crystal	symmetry	system	functional	remark	result
Ca₂₁La₅ScZn₁₄Sn₇	Cmmm	-	ML-r2SCAN meta-GGA	-	intraband plasma frequency 1.86 eV
tetragonal K₂MgH₄(001) deposited on monoclinic La₂Si₂O₇(001)	-	-	ML-r²SCAN+rVV10 with HSE06 band edges	-	E_v(K₂MgH₄) - E_v(La₂Si₂O₇) 2.36 eV
In0.5Ga0.5As0.0625Sb0.9375/In0.9375Al0.0625As0.4375Sb0.5625 on In0.55Ga0.45As(001)	-	-	ML-HSE06 + spin-orbit coupling	this method failed a lab check	E_v(In₀.₅Ga₀.₅As₀.₀₆₂₅Sb₀.₉₃₇₅) - E_v(In₀.₉₃₇₅Al₀.₀₆₂₅As₀.₄₃₇₅Sb₀.₅₆₂₅) 0.24 eV
BaCr₂O₄	Pmmn	-	ML-r²SCAN+U	-	B_0 125 GPa
GaTa₃N₆	P1̄	Li_Ga	ML-r²SCAN with HSE06 band edges	further charges may be stable	(0/-1) acceptor level above the valence band 0.52 eV
CuAgAl2Te4	I-42m	-	ML-r2SCAN meta-GGA	-	r2SCAN high-frequency relative permittivity 8.4
Na₂₄CoHf₇O₄₈	P1̄	-	ML-HSE06 hybrid DFT	-	estimated bandgap energy 2.88 eV
Y₂NiTiO₆	P2₁/c	-	ML-r2SCAN meta-GGA	-	B_0 189 GPa
RuSeS	P213	-	ML-HSE06 hybrid DFT	-	estimated bandgap energy 1.44 eV
AcCdIn₂	Pnma	-	ML-r2SCAN meta-GGA	-	intraband plasma frequency 2.75 eV
Sr2CaGe2N2	P21/m	(20-1) surface	ML-r2SCAN meta-GGA	-	E_vac − E_F 2.71 eV
PbDy₂S₄	Pnma	-	ML-HSE06 hybrid DFT	without LO-TO splitting	top zone-centre optical mode 334 1/cm
β-Mo₂N(101) on a cubic BeS(110) substrate	-	-	ML-r²SCAN+rVV10 with HSE06 band edges	this method failed a lab check	Schottky barrier to the conduction band 1.47 eV
(170)-oriented PrMnSi₂ surface	Cmcm	-	an ML model of the study of adsorption in HSE06 (starting from r²SCAN+rVV10's structures)	-	energy of adsorption of CO from the Heyd–Scuseria–Ernzerhof (HSE06) functional -1.08 eV
Cd₂ZnTe₃	Cc	Y_Cd	an ML model of the study of a defect (r²SCAN+rVV10, against HSE06's band edges, with one trapped carrier's self-interaction removed)	further charges may be stable	defect formation energy at mid-gap under the most favorable growth conditions 1.12 eV
CoAsTe	P3̄	-	ML-r2SCAN meta-GGA	-	average linear thermal expansivity at T = 300 K 10.1 ppm/K